Machine-learning estimates, not calculations

With ML-predicted HSE06, we obtain for Mn on the Ga sublattice directly beside the Y_Ga substitutional defect in wurtzite GaN (remark: shallow levels aren't counted) a transition level for 0/-1 relative to the VBM of 1.76 eV.
Calculations on an extra Si atom between lattice sites and the Na_i defect side by side in diamond cubic Si [Fd-3m] with ML-HSE06 (remark: shallow levels aren't counted) yield a +3/+1 level relative to the VBM of 0.16 eV.
Calculations on substitutional Y on the Ti site paired with Ga substituting for Ti at nearest-neighbour distance in rutile TiO2 with estimated HSE06 (remark: shallow levels aren't counted) yield a thermodynamic 0/-2 level above the valence band of 0.64 eV.
With ML-predicted HSE06, we obtain for C on the O site next to Re substituting for Si in α-quartz SiO2 [P3221] (remark: shallow levels aren't counted) a +1/0 charge-state transition energy above the VBM of 3.99 eV.